# Properties predicted by machine learning for known or invented materials

ML-r2SCAN+rVV10 predicts that monolayer BiOCl on RuO2(110) has an ideal work of separation (unrelaxed) of 0.43 J m-2.